Estimated by a model fitted to DFT

crystal; theory; remark; work of separation [J/m²]
Cu(100)/Ru7B3(0001) junction; ML-r²SCAN+rVV10; -; 3.84
Pm-3m TiRe(111) on P63/mcm Ti5Si3(0001); ML-r²SCAN+rVV10; -; 5.83
Fm-3m LuS(100) on P4/nmm LaOBr(001); ML-r²SCAN+rVV10; this method failed a lab check: work of separation; 0.45
Cu3Sn(001)/MoSe2(0001) junction; ML-r²SCAN+rVV10; this method failed a lab check: work of separation; 0.43
Nb5B6(010)/TaN(10-10) (P-6m2) junction; ML-r²SCAN+rVV10; -; 3.76
V3Si(100)/PbTe(100) junction; ML-r²SCAN+rVV10; this method failed a lab check: work of separation; 2.13
NiMnSb(110)/TaMoN(001) junction; ML-r²SCAN+rVV10; -; 1.84
IrGe(011)/LaRh(001) junction; ML-r²SCAN+rVV10; -; 3.26
Cu15Si4(110)/LaBi(100) junction; ML-r²SCAN+rVV10; -; 1.8
P-3m1 Sc2C(0001) on I4/mcm Ta2Ni(211); ML-r²SCAN+rVV10; -; 3.31
Cu3Au(111) on TiO2(001) (brookite structure); ML-r²SCAN+rVV10; this method failed a lab check: a work of adhesion's change between two substrates; 1.03
B-terminated rhenium diboride-type ReB2(0001)/Ta(110) interface; ML-r²SCAN+rVV10; this method has passed no lab check, and failed one on pairs that react; 5.33
RuAl(100)/La2BiO2(101) junction; ML-r²SCAN+rVV10; -; 2.59
Sb2Te(0001)/Tc(0001) junction; ML-r²SCAN+rVV10; -; 1.9
olivine-type BeAl2O4(100)/Sr(001) interface; ML-r²SCAN+rVV10; this method failed a lab check: a work of adhesion's change between two substrates; 2.1
TiC(100)/Ti5Te4(110) junction; ML-r²SCAN+rVV10; -; 0.89
Tb(10-10)/ScAl3C3(0001) junction; ML-r²SCAN+rVV10; this method failed a lab check: work of separation; 2.58
B-terminated CuAl2-type W2B(001)/TiAl(101) interface; ML-r²SCAN+rVV10; this method has passed no lab check, and failed one on pairs that react; 4.37
Mg(10-10)/PdCoO2(01-15) junction; ML-r²SCAN+rVV10; -; 3.04
Mo2N(001)/hexagonal Si3N4(11-20) junction; ML-r²SCAN+rVV10; this method failed a lab check: work of separation; 2.32
WC(10-11)/Hf3Ge2(110) junction; ML-r²SCAN+rVV10; -; 4.11
Rb2O(111)/Pb2ZrTiO6(110) [perovskite (100)] junction; ML-r²SCAN+rVV10; -; 1.27
ZrRh3(100)/CdZnTe2(001) [zincblende (100)] junction; ML-r²SCAN+rVV10; this method failed a lab check: work of separation; 2.15
ZnGeN2(010)/Ta2O5(110) junction; ML-r²SCAN+rVV10; -; 1.3